| crystal | symmetry | system | functional | remark | result |
|---|---|---|---|---|---|
| Ag7CsS20 | No. 6 | (201) face | ML-r2SCAN | - | surface energy 0.20 J m⁻² |
| amorphous Ga22Sb37Te41 | - | - | ML-r²SCAN+D3 | a learned potential made the glass | energy of formation per atom -0.11 eV per atom |